Calculated results with some random noise added

3C-silicon carbide, Mn_i migration, q=+1 by approximate hybrid DFT (HSE06) (remark: At the highest saddle the closed shell isn't the lowest electronic state; If the spin changes on the way, to 4 unpaired electrons, the barrier in r2SCAN could be as low as 2.45 eV; If the spin changes on the way, to 4 unpaired electrons, the barrier in HSE06 could be as low as 2.24 eV; If the spin changes on the way, to 2 unpaired electrons, the barrier in r2SCAN in the smaller cell could be as low as 3.25 eV) → ΔE_m for 3D migration 3.9 eV